None of the values below was calculated or measured; each is a machine-learned estimate of what the named method would yield. Some random noise has been added.

[ML-predicted DFT-HSE06] The E_bind (> 0 is attractive) for neutral pair from neutral constituents for the Bi_Si–Mg_Si pair in zinc blende SiGe (F-43m, chemically ordered alloy) is 1.25 eV.
Method: ML-predicted DFT-HSE06; property: capture energy (drop in energy on adding one neutral interstitial to the neutral cluster); structure: interstitial H bound to a dopant-vacancy complex of composition Zn3V in diamond-cubic Ge (Fd-3m); value: about 2.0 eV.
Result for the Au interstitial adjacent to substitutional Mo in diamond cubic silicon (No. 227), ML-predicted DFT-HSE06 level, binding energy of the complex (neutral pair from neutral constituents, isolated defects minus complex): about 3.0 eV.
With the ML-predicted DFT-HSE06 functional, the E_b (neutral defects, energy cost of separating the pair) for a vacancy of Ge next to Cu on Ge's site in diamond-cubic Ge (Fd-3m) works out to 1.26 eV.
The value we adopt for the ML-predicted DFT-HSE06 total binding energy (energy released on assembling the neutral cluster from isolated neutral defects) of a vacancy decorated with two Ga and one C on adjacent substitutional sites in Ge is 1.2 eV.
Method: ML-predicted DFT-HSE06; property: pairing energy (isolated defects minus complex) for neutral defects; structure: oxygen at an interstitial site adjacent to an antimony-for-silicon substitution in zinc blende Si0.5Ge0.5 (ordered alloy); value: about 0.8 eV.
We report the ML-predicted DFT-HSE06 pairing energy for neutral pair from neutral constituents (energy released on pairing) for Br on Si's site next to Sc on Si's site in zinc-blende SiGe (F-43m, an ordered alloy) as 1.2 eV.
For the defect in diamond cubic Si made by adding the Cu interstitial to a complex of one vacancy and one Ge on adjoining lattice sites, we find the ML-predicted DFT-HSE06 capture energy (drop in energy on adding one neutral interstitial to the neutral cluster) to be 4.0 eV.
For the interstitial detachment energy (cost of moving the added interstitial far from the cluster, all species neutral) of vanadium at an interstitial site bound to a vacancy decorated with two Sn on adjacent substitutional sites in silicon (Si), ML-predicted DFT-HSE06 yields 2.5 eV.
